{"compound": "(110)-oriented monoclinic La3CuSn3 surface", "space_group": "C2/m", "method": "ML-r²SCAN", "WF [eV]": 2.93}
{"compound": "triclinic MgGa2AlON3", "space_group": "P-1", "system": "temperature: 300", "method": "ML-r²SCAN", "isotopically pure average lattice thermal conductivity at room temperature (r2SCAN, BTE) [W/(m K)]": 54}
{"compound": "F-43m InP(110)/Fm-3m KBr(100) interface", "method": "ML-r2SCAN+rVV10 with HSE06 band edges", "E_v(film) - E_v(substrate) [eV]": 2.06}
{"compound": "YAl4", "space_group": "I4/mmm", "system": "neutral Al vacancy, Al-rich", "method": "ML-r²SCAN", "defect formation energy [eV]": 0.15}
{"compound": "monoclinic Ca3La6GeIr3", "space_group": "C2/m", "method": "ML-r²SCAN", "plasma frequency [eV]": 1.86}
{"compound": "C13H17FO3S", "space_group": "P-1", "system": "at 300 K", "method": "ML-r2SCAN+rVV10", "lattice thermal conductivity without isotope scattering [W/(m K)]": 1.43}
{"compound": "(013)-oriented orthorhombic CaAl12Ga3Pd7 surface", "space_group": "Amm2", "method": "ML-r2SCAN+rVV10", "specific surface energy [J m-2]": 1.39}
{"compound": "orthorhombic K3PtAc", "space_group": "Cmm2", "method": "ML-r²SCAN", "predicted band gap E_g [eV]": 0.00}
{"compound": "rhombohedral SnSb2O6", "space_group": "R3m", "system": "temperature: 300 K", "method": "ML-r²SCAN", "lattice thermal conductivity without isotope scattering [W/(m K)]": 4.9}
{"compound": "RbMoH2Cl8", "space_group": "P-1", "method": "ML-HSE06", "predicted band gap E_g [eV]": 1.44}
{"compound": "(01-15)-oriented rhombohedral LaMo3 surface", "space_group": "R-3m", "method": "ML-r²SCAN", "specific surface energy [J m-2]": 1.65}
{"compound": "(0001)-oriented hexagonal Zr2SnC surface", "space_group": "P6_3/mmc", "method": "ML-RPBE", "RPBE E_ad(CO) [eV]": -2.69}
{"compound": "orthorhombic Ba4Zr3O10", "space_group": "Pbca", "method": "ML-HSE06", "enthalpy of formation [eV/atom]": -3.31}
{"compound": "monoclinic Cs4TaNb3O8F8", "space_group": "P2/c", "method": "ML-r2SCANh", "high-frequency dielectric constant": 3.19}
{"compound": "Pm-3m TiIr3(110) on F-43m BP(110)", "method": "ML-r2SCAN+rVV10 with HSE06 band edges", "remark": "this method failed a lab check", "barrier height Φ_Bn [eV]": 1.29}
{"compound": "(111)-oriented orthorhombic Ti3AuSb5 surface", "space_group": "Pmmn", "method": "ML-r2SCAN+rVV10", "WF [eV]": 4.47}